Estimated by a model fitted to DFT

fluorite CeO2, nearest-neighbour configuration of Sr substituting for Ce and the Zr-on-Ce substitution by ML-predicted HSE06 → fixed-charge binding energy (q = 0) 0.68 eV
cubic In2O3, Ca on the In site next to the In vacancy by ML-HSE06 (remark: shallow levels aren't counted) → energy of the +1/0 transition above the valence band top 0.98 eV
monoclinic HfO2, N on O's site next to N on O's site by estimated HSE06 (remark: shallow levels aren't counted) → +6/+4 ionization level above the VBM 0.49 eV
corundum (Al2O3), arsenic replacing an oxygen atom paired with substitutional gallium on the aluminum sublattice by ML-predicted HSE06 (remark: shallow levels aren't counted) → transition level for +5/+4 relative to the VBM 0.53 eV
c-Si, Mg_Si substitution beside Ga replacing a Si atom by estimated HSE06 → binding energy of the 0 complex 1.26 eV
4H-SiC, Si on C's site next to interstitial Cu by ML-predicted HSE06 → neutral-state association energy 0.53 eV
AlN, interstitial Ge atom [+2], wurtzite by ML-predicted r2SCAN → migration barrier 1.02 eV
Si2N2O, +3 state of diffusing As interstitials, orthorhombic by ML-HSE06 → migration energy 1.18 eV
quartz-type GeO2, diffusing B interstitials in the +3 charge state by ML-predicted HSE06 → diffusion barrier 0.86 eV
diamond-cubic Ge (Fd-3m), first-neighbour pair formed by In substituting for Ge and the Te_Ge substitutional defect by ML-HSE06 → binding energy of the neutral pair 1.63 eV
rutile TiO2, single Br atom replacing O in the first coordination shell of Ga at a site normally held by O by ML-predicted HSE06 → binding energy, neutral complex from neutral partners 1.2 eV
α-quartz SiO2, Ba-on-Si substitution in the first coordination shell of substitutional C on the Si site by ML-predicted HSE06 → charge-conserving binding energy for Ba_Si(-1) + C_Si(0) → Ba_Si–C_Si(-1) 1.89 eV
garnet Y3Al5O12, Se in interstitial configuration with charge +2 by estimated r2SCAN → activation energy for migration 0.86 eV
cubic InP (F-43m), nearest-neighbour configuration of substitutional Cd on the In site and one O atom in an interstitial position by estimated HSE06 → binding energy with pair and constituents neutral 0.01 eV
monoclinic ZrO2, Re interstitial, q = +3 by surrogate r2SCAN → long-range migration barrier 2.98 eV
bixbyite Y2O3, W_Y-F_i complex by ML-predicted HSE06 (remark: shallow levels aren't counted) → distance of the +2/+1 level below the conduction band 3.09 eV
ZnS (F-43m), -2 state of Ba_Zn with a neighbouring V_Zn, zinc-blende by estimated r2SCAN → hopping barrier for long-range diffusion 1.81 eV
wurtzite BeO (P63mc), single Mo atom replacing Be as a nearest neighbour of a single B atom replacing Be by estimated HSE06 → binding energy with the Fermi level at mid-gap -0.26 eV
bixbyite Sc2O3, V_Sc defect with a vacant Sc site as its nearest neighbour by ML-estimated HSE06 (remark: shallow levels aren't counted) → -2/-3 level, VBM-referenced 2.2 eV
cubic CdTe, F_Te-Fe_Cd pair by ML-predicted HSE06 (remark: shallow levels aren't counted) → +1/-1 level relative to the VBM 1.45 eV
BN, diffusing Cr interstitials in the +2 charge state, zinc-blende by ML-estimated r2SCAN → migration barrier 2.44 eV
cubic BAs (F-43m), N_As substitution beside substitutional gallium on the boron sublattice by ML-estimated HSE06 → pair binding energy for a Fermi level at mid-gap 0.77 eV
crystalline InGaZnO4, with Ga and Zn ordered in rows, Cd occupying one In site directly beside one Te atom in place of a host O atom by ML-estimated HSE06 → energy gain upon Cd_In(+1) + Te_O(+4) → Cd_In–Te_O(+5) 1.92 eV
cuprite Cu2O, Pd_i [+2] by ML-estimated r2SCAN → energy barrier for diffusion (excluding formation) 0.95 eV
β-Si3N4, one B atom in place of a host Si atom with the Lu-on-Si substitution as its nearest neighbour by estimated HSE06 → binding energy (positive if they attract) (B_Si(0) + Lu_Si(+1) → B_Si–Lu_Si(+1)) 1.29 eV
ZnO (P63mc), interstitial P diffusion, wurtzite, charge -1 by ML-estimated HSE06 → diffusion barrier 1.17 eV
WSe2 (P63/mmc), Ga in interstitial configuration [0], bulk 2H by surrogate HSE06 → migration barrier 1.33 eV
monoclinic Ga2O3, Hf replacing a Ga atom beside Ag at a Ga site by estimated HSE06 (remark: shallow levels aren't counted) → E(0/-1) − E_VBM 1.54 eV
wurtzite GaN, nearest-neighbour pair of a single Zr atom replacing Ga and one Sn atom in place of a host Ga atom by estimated HSE06 (remark: shallow levels aren't counted) → E(+1/0) − E_VBM 3.16 eV
HfZrO4 (Pc), nearest-neighbor pair of tungsten substituting for zirconium and a phosphorus atom occupying a hafnium site, an ordered alloy by surrogate HSE06 (remark: shallow levels aren't counted) → E(+2/+1) − E_VBM 3.58 eV
GaAs (F-43m), Cr_int(0), zinc-blende by estimated r2SCAN → migration barrier 0.63 eV
LaAlO3, interstitial Ta atoms with charge +2, rhombohedral by estimated HSE06 → migration barrier 1.77 eV